Surrogate-model predictions

Crystal  Functional  Remark  Work of interfacial separation [J/m2]
face-centered cubic silver (100) on top of rhombohedral diyttrium carbide (10-14)  ML-r2SCAN+rVV10  -  1.78
hexagonal nickel nitride (0001) on top of rock-salt cadmium oxide (100)  ML-r2SCAN+rVV10  this method failed a lab check: work of separation  2.05
hexagonal hafnium (10-10) on top of tetragonal potassium tetrachloroplatinate (111)  ML-r2SCAN+rVV10  this method failed a lab check: work of separation  2.63
tetragonal tin (100) on top of orthorhombic platinum monogermanide (011)  ML-r2SCAN+rVV10  -  1.29
Cmc21 Mg2PN3(100) on P42/mnm FeF2(101)  ML-r2SCAN+rVV10  -  2.09
cubic TiW (100) [bcc (100)] on top of B2 TiRe (110)  ML-r2SCAN+rVV10  -  4.81
monoclinic alumina (100) on top of PbFCl-type barium hydride chloride (001)  ML-r2SCAN+rVV10  -  0.31
hexagonal dihafnium sulfide (0001) on top of rhombohedral Ge4As2Te7 (0001)  ML-r2SCAN+rVV10  this method failed a lab check: work of separation  2.26
MAX-phase Ti2AlN (0001) on top of face-centered cubic nickel (111)  ML-r2SCAN+rVV10  -  5.71
cubic beryllium sulfide (110) on top of cubic potassium hexachloroplatinate (110)  ML-r2SCAN+rVV10  -  0.37
orthorhombic Nb2B3 (010) on top of tetragonal Cs2HgO2 (001)  ML-r2SCAN+rVV10  this method failed a lab check: work of separation  0.44
Cmcm Pd3S(001) on P42/mnm ZnF2(100)  ML-r2SCAN+rVV10  this method failed a lab check: work of separation  0.67